In place of calculations or measurements, all entries below give a machine-learned model's estimate of what the named method would yield. Some random noise has been added.

For the interfacial work of separation (both surfaces relaxed, impurity retained by the one that binds it more strongly) for PdCoO2(01-12) (delafossite structure) covered first with C at an areal density of 4.4 nm^-2 and then with Os(0001) (remark: this method has passed no lab check, and failed one on pairs that react), the ML-r2SCAN+rVV10 value is about 2.24 J/m2.
ML-r2SCAN+rVV10 | an overlayer of Sn(100) on Ga-ended 211 MAX-type Ti2GaC(0001) with F impurities at 1.4e15 cm⁻² at the buried interface (remark: this method has passed no lab check, and failed one on pairs that react) | work of separation | 0.7 J/m2
In the ML-HSE06 description of one Ag atom in place of a host C atom adjacent to a single Nb atom replacing C in diamond, the neutral binding energy (referenced to the two isolated neutral defects, positive if pairing is favoured) is 2.8 eV.
Based on ML-r2SCAN, the bulk-to-interface transfer energy (dopant energy at the best interface site minus that in the semiconductor) for the Bi_Si substitutional defect at the plane of contact between Zr5Ge3 and SiGe(001) (remark: an idealized interface) is estimated at -1.7 eV.
The ML-r2SCAN+rVV10 functional places the relaxed work of separation (impurity left on the energetically preferred surface) for the Pd(111)/tugarinovite-type MoO2(-101) stack with a sheet density of 6.2e14 H atoms per cm² between the layers (remark: this method has passed no lab check, and failed one on pairs that react) at about 0.9 J/m2.
[ML-HSE06] The pair binding strength (energy by which the neutral pair lies below its separate neutral constituents) for interstitial Co and a single Fe atom replacing Zn in adjacent positions in the ZnTe (F-43m) lattice is 1.2 eV.
With ML-HSE06, the binding energy (separated minus paired, all defects neutral) for substitutional Ca on the W site and Bi substituting for S in adjacent positions in the monolayer WS2 lattice is 0.9 eV.
Using ML-HSE06, we find that the binding energy (energy released when two neutral defects form a neutral pair) for the nearest-neighbour configuration of the Zn interstitial and Te on the Ge sublattice in germanium is 0.5 eV.
Going by ML-HSE06, the neutral complex binding energy for interstitial Sc and one Ag atom in an interstitial position side by side in SiGe, ordered as zinc blende (the real alloy is random) should be 0.9 eV.
As for YAlO3(010) (orthorhombic perovskite structure) coated with W(110), with 0.50 ML of P at the boundary (remark: this method failed a lab check: a work of adhesion's change between two substrates), the relaxed work of separation with ML-r2SCAN+rVV10 comes out at 1.3 J/m2.
This section concerns Hf on a host lattice site as a nearest neighbour of Cd on a host lattice site in silicon, whose defect binding energy (pair and separate parts all uncharged, positive means bound) in ML-HSE06 is 0.89 eV.
According to ML-HSE06, the binding energy (neutral pair relative to its separate neutral parts, positive if bound) for a pair of adjacent defects in SiGe (F-43m) comprising Cu on the Si sublattice and the Ta_Si substitutional defect equals 1.2 eV.
